Rough figures, taken from calculations and perturbed at random.

If you need the change in electron barrier height (ΔΦB,n) for Se for Si in the film (site 10, with 7 Ti and 2 Si as neighbours) at a contact of amorphous Ti0.50Si0.50 on Si, sample 8, approximate r2SCAN (VASP, relaxed) gives -0.1 eV.
This section concerns the arsenic dopant replacing germanium at site 3 of atomic plane 5 (coordinated by 3 Ge and 1 Si) at the interface between Si₀.₅Ge₀.₅ and amorphous Ti₀.₅₀(Si,Ge)0.50, sample 9, whose change in electron barrier height (ΔΦB,n) in approximate r2SCAN (VASP, relaxed) is about -0.57 eV.
Modelling interstitial P in the amorphous film of an a-Pt₀.₅₀Si₀.₅₀/Si contact (site 3, 5 Pt and 3 Si neighbors, sample 3) with approximate r2SCAN (VASP, unrelaxed), one finds that the change in electron barrier height (ΔΦB,n) is 0.0 eV.
Q: What is the approximate r2SCAN (VASP, relaxed) change in electron barrier height (ΔΦB,n) for Sb for Si in plane 2 (site 1, with 4 Si as neighbours) at a contact of amorphous Mo0.33Si0.67 on Si, sample 4? A: -0.45 eV.
Turning to substitutional P on Si site 3 (4 Ti and 2 Si neighbors) in layer 1 of the a-Ti₀.₅₀(Si,Ge)0.50/Si₀.₅Ge₀.₅ interface (sample 6), the approximate r2SCAN (VASP, unrelaxed, k points: 4) change in electron barrier height (ΔΦB,n) amounts to -0.08 eV.
For Al for Si in the film (site 7, with 6 Ti and 2 Si as neighbours) at a contact of amorphous Ti0.50Si0.50 on Si, sample 1, the approximate r2SCAN (Ansatz, unrelaxed) change in electron barrier height (ΔΦB,n) is -0.08 eV.
Applied to C substituting for Si in the film (site 11, 4 Ti and 3 Si neighbors) of the amorphous Ti₀.₅₀Si₀.₅₀/Si contact (wide sample 5), approximate r2SCAN (VASP, relaxed) gives the change in electron barrier height (ΔΦB,n) as about 0.08 eV.
The approximate HSE06 with spin–orbit coupling prediction for the change in electron barrier height (ΔΦB,n) of the Si₀.₅Ge₀.₅/amorphous Ti₀.₅₀(Si,Ge)0.50 interface (sample 13) with Sn in place of Si at site 1 of layer 4 (neighboring atoms: 2 Ge and 2 Si) is about 0.0 eV.
Note on Se for Si in the film (site 1, with 3 Hf and 3 Si as neighbours) at a contact of amorphous Hf0.50Si0.50 on Si, sample 4: change in electron barrier height (ΔΦB,n) with approximate HSE06 with spin–orbit coupling is about 0.14 eV.
The approximate r2SCAN (Ansatz, on VASP's structure) prediction for the change in electron barrier height (ΔΦB,n) of As for Si in plane 2 (site 7, with 2 Ti and 4 Si as neighbours) at a contact of amorphous Ti0.50Si0.50 on Si, wide sample 1 is -0.14 eV.
